formula & symmetry & method & effective mass of electrons [m₀] \\
\hline
UCs2I2Cl4 & I4/mmm, No. 139 & ML-r2SCAN+U+rVV10 & 16.6 \\
Au2Y3KO4F6 & Pmm2, No. 25 & ML-r2SCAN+rVV10 & 1.33 \\
TiTlCsF6 & P312, No. 149 & ML-r²SCAN & 29 \\
KRbB2Br8 & P-1, No. 2 & ML-r2SCAN+rVV10 & 1.21 \\
Si12H24Te2N6O3Zn & R3 & ML-r2SCAN+rVV10 & 1.08 \\
NaSbO3 & Pm-3m, No. 221 & ML-r2SCAN+U & 0.226 \\
Mn2MoP12 & C2/c, No. 15 & ML-r2SCAN+rVV10 & 0.94 \\
V2O5 & Cmcm, No. 63 & ML-r2SCAN+U & 3.2 \\
C14H20N2NbO8S2 & P-1, No. 2 & ML-r2SCAN+rVV10 & 11.3 \\
SnPtGdLi & F-43m, No. 216 & ML-r²SCAN & 0.90 \\
FrICl2 & Pm & ML-r2SCAN+rVV10 & 1.24 \\
Ca26SrF54 & Fm-3m, No. 225 & ML-r²SCAN & 0.65 \\
Mg3LaAs3 & P1, No. 1 & ML-r²SCAN & 0.60 \\
Al2LaCa3O8 & P2/c, No. 13 & ML-r²SCAN & 5.3 \\
VLi7N4 & P-43m, No. 215 & ML-r²SCAN & 1.91 \\
MgCaBaF6 & C2/m, No. 12 & ML-r²SCAN & 0.57 \\